Estimates from a network trained on simulations for known or invented materials

ML-r²SCAN+rVV10 with HSE06 band edges predicts that I4/mmm In(110) on Fddd Ag2SeO4(001) (remark: this method failed a lab check) has a barrier height Φ<sub>Bn</sub> of 0.3 eV.

ML-r2SCAN predicts that Ba2CuCdO4 (space group P4/mmm) has an electron effective mass m* of 0.9 m₀.

ML-r²SCAN+U predicts that HgTcF<sub>6</sub> (space group R-3) has an electron effective mass m* of 1.1 m₀.

ML-r2SCAN gives a dilute solid solution of scandium in rhodium (space group P6<sub>3</sub>/mmc) an impurity solution energy relative to its pure element of -2.4 eV.